Machine-learning estimates, not calculations

Compound & Symmetry & Case & Functional & Remark & Result \\
\hline
4H-silicon carbide & P63mc & migration of the barium interstitial, doubly positive & ML-predicted HSE06 & - & migration barrier 2.4 eV \\
low quartz (silica) & - & complex of substitutional beryllium on the silicon site and a sodium interstitial defect & ML-HSE06 & - & association energy for (Be_Si–Na_i)′ formed from Be_Si′′ + Na_i^{•} (> 0 is attractive) 2.87 eV \\
cubic yttria & Ia-3 & complex of substitutional lithium on the yttrium site and an yttrium-on-oxygen antisite defect & ML-HSE06 & - & association energy for neutral pair from neutral constituents (> 0 is attractive) 7.7 eV \\
wurtzite GaN & P63mc & interstitial Li next to interstitial Ni & ML-estimated HSE06 & shallow levels aren't counted & double donor level (2+/+) above E_v 1.31 eV \\